Machine-learning estimates, not calculations

- bulk hexagonal BN, first-neighbour pair formed by Zn occupying one B site and Li on the B sublattice: surrogate HSE06 binding energy in the neutral charge state 1.72 eV
- silicon, As on Si's site next to interstitial Li: ML-HSE06 E_B (neutral) 0.04 eV
- 3C-SiC, first-neighbour pair formed by the Ta-on-C substitution and a single Cl atom replacing C: surrogate HSE06 binding energy of the pair in charge state +1 0.17 eV
- wurtzite GaN (space group P63mc), N vacancy beside a Si_N substitution: ML-HSE06 binding energy with the Fermi level at the valence band's top -0.95 eV
- zinc-blende GaSb, nearest-neighbour pair of the Li_i defect and F at an interstitial site: ML-estimated HSE06 binding energy (positive if they attract) (F_i(-1) + Li_i(+1) → F_i–Li_i(0)) 0.46 eV
- HfZrO4 (space group Pc), Ta_Hf-Ti_Hf pair, an ordered alloy: ML-predicted HSE06 complex binding energy, Ta_Hf(+1) + Ti_Hf(+2) → Ta_Hf–Ti_Hf(+3) -0.07 eV
- w-AlN, Mg on Al's site next to interstitial K: ML-predicted HSE06 binding energy (positive if they attract) (Mg_Al(0) + K_i(+1) → Mg_Al–K_i(+1)) 0.38 eV
- monoclinic HfO2, interstitial K paired with substitutional Sr on the Hf site at nearest-neighbour distance: ML-estimated HSE06 binding energy (positive if they attract) (between neutral defects) 4.76 eV
- quartz-type GeO2, one Sr atom in place of a host Ge atom and the Sn-on-Ge substitution on neighbouring sites: surrogate HSE06 charge-conserving binding energy for Sn_Ge(0) + Sr_Ge(-2) → Sn_Ge–Sr_Ge(-2) -0.03 eV
- ZnTe (space group F-43m), molybdenum replacing a zinc atom paired with niobium at a zinc site: surrogate HSE06 E_B (neutral) 0.24 eV
- wurtzite ZnO (space group P63mc), S on O's site next to Ta on Zn's site: ML-predicted HSE06 binding energy for all-neutral constituents -0.01 eV
- monoclinic ZrO2 (space group P21/c), nearest-neighbor pair of a V_Zr vacancy and Y in place of one Zr atom: ML-estimated HSE06 pair binding energy for a Fermi level at mid-gap -0.5 eV
- diamond, F_i defect next to one Ag atom in place of a host C atom: ML-predicted HSE06 energy gain upon Ag_C(+1) + F_i(-1) → Ag_C–F_i(0) 3.08 eV
- bixbyite In2O3, nearest-neighbour configuration of one O atom in place of a host In atom and a single Ca atom replacing In: ML-predicted HSE06 fixed-charge binding energy (q = +2) 1.27 eV
- germanium, complex of boron replacing a germanium atom and a Na_i interstitial: ML-predicted HSE06 binding energy with the Fermi level at the conduction band's bottom 0.26 eV
- α-Al2O3 (space group R-3c), interstitial Cr next to interstitial Mn: ML-predicted HSE06 binding energy (positive if they attract) (Cr_i(0) + Mn_i(-1) → Cr_i–Mn_i(-1)) 1.22 eV